# Estimates from a network trained on simulations for possibly hypothetical materials

1. Hg3NbAs3O [Pnma], (210) surface: ML-r2SCAN IP 5.2 eV
2. SrCdInAs2Se4 [C2], (010) surface: ML-r2SCAN IP 5.2 eV
3. ZrBeO3 [R3c, no. 161], (11-20) face: ML-r2SCAN IP 7.1 eV
4. AcCsO2 [R-3m], (01-12) surface: ML-r2SCAN IP 2.8 eV
5. Sr2CuSe3O9 [P-1, no. 2], (010) face: ML-r2SCAN+rVV10 IP 5.9 eV
6. NiMg3B38C8 [Imm2, no. 44], (110) face: ML-r2SCAN IP 4.5 eV
7. Rb2Ba6As5HO [I4/mcm], (001) surface: ML-r2SCAN IP 1.8 eV
8. GaAlCs6Sb4 [P2_1/m, no. 11], (101) face: ML-r2SCAN IP 2.4 eV